Estimates, from a fitted model

Columns: ML-estimated E_g [eV]; ML-estimated Debye θ [kelvins]; ML-estimated thermal conductivity [W/(cm K)]
Te0.7O0.3 | 1.11, 180, 0.019
SiGdTe3 | 1.06, 170, 0.011
NdFe0.39Tb0.61O3 | 2.24, 420, 0.024
Cd4TeSe2O | 1.17, 170, 0.015
SrLiF3 | 11.03, 470, 0.035
K1.92Tl0.08Si4O9 (P-1) | 5.81, 480, 0.027
Zn0.9Pb0.1S | 2.82, 300, 0.026
Sb2Te2.74Se0.26 | 0.33, 170, 0.010
Cu2Sn0.8Si0.2S3 | 1.27, 300, 0.019
Cs0.02Rb0.98CaF3 | 10.96, 370, 0.029
Mg2BrN (Pna21) | 3.75, 430, 0.045
Si0.87Sn0.13O2 | 6.43, 540, 0.040
Ba2Mo5O12 | 0.79, 390, 0.034
MgP2Ge | 2.08, 400, 0.21
SnH2 | 3.60, 190, 0.074
MoLa0.5Te1.5 | 0.17, 220, 0.017